C2/m TaAs2(100) on Pnma Sb2S3(100) by ML-r2SCAN+rVV10 with HSE06 band edges (remark: this method failed a lab check) -> Ec − EF at the interface 0.72 eV
P63/mmc Ti(0001) on Fm-3m PbF2(110) by ML-r2SCAN+rVV10 with HSE06 band edges (remark: this method failed a lab check) -> Ec − EF at the interface 1.72 eV
orthorhombic CaBr2 (110) contacted by tetragonal TaO2 (110) by ML-r2SCAN+rVV10 with HSE06 band edges (remark: this method failed a lab check) -> Ec − EF at the interface 2.06 eV
I41md NbAs(001) on Pnma CsPbBr3(010) by ML-r2SCAN+rVV10 with HSE06 band edges (remark: this method failed a lab check) -> Ec − EF at the interface 0.97 eV
C54 RuAl2 (001) contacted by rutile-type IrO2 (100) by ML-r2SCAN+rVV10 with HSE06 band edges (remark: this method failed a lab check) -> Ec − EF at the interface 0.89 eV
orthorhombic BaZnOS (010) contacted by bcc Cr (100) by ML-r2SCAN+rVV10 with HSE06 band edges (remark: this method failed a lab check) -> Ec − EF at the interface 0.54 eV
monoclinic La2SiO5 (010) contacted by tetragonal Ti2N (111) by ML-r2SCAN+rVV10 with HSE06 band edges (remark: this method failed a lab check) -> Ec − EF at the interface 1.62 eV
rhombohedral La4Ti3O12 (0001) contacted by orthorhombic CaAg (010) by ML-r2SCAN+rVV10 with HSE06 band edges (remark: this method failed a lab check) -> Ec − EF at the interface 0.38 eV
Im-3m Ir3Ge7(110) on P42/nmc HfO2(100), fit 2 by ML-r2SCAN+rVV10 with HSE06 band edges (remark: this method failed a lab check) -> Ec − EF at the interface 2.49 eV
Fd-3m YRh2(100) on C2/c Li3TaO4(010) by ML-r2SCAN+rVV10 with HSE06 band edges (remark: this method failed a lab check) -> Ec − EF at the interface 1.61 eV
monoclinic V2Se9 (110) contacted by body-centered cubic W (100) by ML-r2SCAN+rVV10 with HSE06 band edges (remark: this method failed a lab check) -> Ec − EF at the interface 0.78 eV
trigonal CaCd2Sb2 (0001) contacted by cubic TiRu (111) by ML-r2SCAN+rVV10 with HSE06 band edges (remark: this method failed a lab check) -> Ec − EF at the interface 0.29 eV
Cmcm ScGe(010) on Fm-3m Mg2Si(110) by ML-r2SCAN+rVV10 with HSE06 band edges (remark: this method failed a lab check) -> Ec − EF at the interface 0.11 eV
I4/mcm Mo5Si3(110) on P4/nmm CaHCl(001) by ML-r2SCAN+rVV10 with HSE06 band edges (remark: this method failed a lab check) -> Ec − EF at the interface 1.64 eV
chalcopyrite CuBS2 (103) contacted by cubic CoSi (100) by ML-r2SCAN+rVV10 with HSE06 band edges (remark: this method failed a lab check) -> Ec − EF at the interface 1.56 eV
Pbcn W2C(101) on P63mc AlN(10-10) by ML-r2SCAN+rVV10 with HSE06 band edges (remark: this method failed a lab check) -> Ec − EF at the interface 2.67 eV